# Surrogate-model predictions for possibly hypothetical materials (not first-principles results)

- orthorhombic Mg5NbPt6 (Cmmm, orthorhombic), Mg and Nb on each other's sites, charge: 0: ML-r2SCAN defect formation energy E_form of a closely spaced antisite pair 0.04 eV
- fcc gold, dilute Ge solute: ML-r2SCAN dissolution energy from the elemental solute 0.65 eV
- triclinic LaMnSe5Sr2 (P-1, triclinic): ML-r2SCAN+rVV10 (remark: without LO-TO splitting) highest phonon wavenumber at q = 0 (without LO–TO splitting) 254 cm⁻¹
- cubic HfO6Rb2Te (Fm-3m, cubic), nitrogen incorporated on the oxygen sublattice (NO), under the most favorable growth conditions for the defect: ML-r2SCAN with HSE06 band edges (remark: further charges may be stable) formation energy for EF in the middle of the band gap 4.09 eV
- trigonal AlBr2F17HgRb2 (P312, trigonal): ML-r2SCAN effective mass of electrons 8.6 m0
- orthorhombic InNa5O4 (Pmmn, orthorhombic), oxygen self-interstitial (O_i): ML-r2SCAN with HSE06 band edges (remark: further charges may be stable) (+1/0) donor level above the valence band 0.66 eV
- Ir61B32N7 glass: ML-r2SCAN (remark: a learned potential made the glass) formation energy per atom -0.12 eV atom⁻¹
- P-6m2 WN(0001) on C2/c Al2Ge2O7(100): ML-r2SCAN+rVV10 (remark: this method failed a lab check) ideal work of separation 2.63 J m-2